# Approximate values from a learned model (not simulated directly)

Task: estimate the ML-HSE06+SOC result for the junction between HgMgS (Hg content 12.5%) and AlGaAs (Al content 81.25%) on a (110) GaAs substrate (remark: this method failed a lab check).
Answer: hole barrier from the first layer into the second -1.82 eV

Task: estimate the ML-r2SCAN+U and HSE06 result for NbNi2FeO6 (space group R3).
Answer: static dielectric constant 19.9

Task: estimate the ML-r2SCAN+rVV10 with HSE06 band edges result for R3m BaTiO3(11-20) on F-43m GaP(100).
Answer: valence offset (film less substrate) -3.14 eV

Task: estimate the ML-r2SCAN meta-GGA result for a neutral selenium vacancy defect in ScSbSe (space group P4/nmm) (Se-rich).
Answer: formation energy 3.25 eV

Q: What does ML-r2SCAN meta-GGA give for the YGa/GaP(110) interface?
A: The interface energy is -0.50 J/m².

Q: What does ML-r2SCAN+rVV10 give for bilayer CaHI (remark: this method failed a lab check)?
A: The work of separation is 0.229 J/m².

Q: What does ML-r2SCAN meta-GGA give for Pr2Sn3Bi (space group Cmmm)?
A: The bulk modulus is 58 GPa.

Task: estimate the ML-r2SCAN and r2SCAN+rVV10 result for KHoS2 (space group R-3m).
Answer: static dielectric constant 10.9